Within ML-r²SCAN+rVV10, Vac_O× in Sn₃O₄ (P2₁/c, No. 14) (O-rich chemical potentials) is found to have a formation enthalpy of 4.28 eV.

Within ML-r²SCANh, Va_O× in CeTa₇V₄Ga₇O₄₀ (R-3m, No. 166) (O-rich chemical potentials) is found to have a formation enthalpy of 2.58 eV.

Vac_O× in Ni₂AlO₄ (Fd-3m, No. 227) (O-rich chemical potentials) was studied in ML-r2SCAN meta-GGA, where its formation enthalpy equals 3.02 eV.

Within ML-r2SCAN meta-GGA, a neutral W vacancy in WPt3 (Pmmm) (W-rich) is found to have a formation enthalpy of 1.08 eV.

Vac_O× in HfTi₃Si₄O₁₆ (P-42m, No. 111) (O-rich chemical potentials) was studied in ML-HSE06 hybrid DFT, where its formation enthalpy equals 5.13 eV.

Within ML-r²SCAN+rVV10, Vac_Sr× in Sr₄SiSe₂ (P6₃/mmc, No. 194) (Sr-rich chemical potentials) is found to have a formation enthalpy of 1.99 eV.

Vac_Ga× in Ga₂Te₅ (C2/m, No. 12) (Ga-rich chemical potentials) was studied in ML-r²SCAN+rVV10, where its formation enthalpy equals 2.14 eV.

Vac_Se× in Cu₂PtSeS₄ (Pmn2₁, No. 31) (Se-rich chemical potentials) was studied in ML-r2SCAN meta-GGA, where its formation enthalpy equals 1.56 eV.